ML estimates.

Calculations on amorphous silicon magnesium zinc oxide (Si₀.₆₂Mg₀.₂₈Zn₀.₁O₁.₆₂) with ML-DFT (r2SCAN) (remark: a learned potential made the glass) yield an εs of 6.2. Calculations on amorphous tin silicon tungsten oxide (Sn₀.₃₇Si₀.₃₄W₀.₂₉O₂.₂₉) with ML-DFT (r2SCAN) (remark: a learned potential made the glass) yield an εs of 8.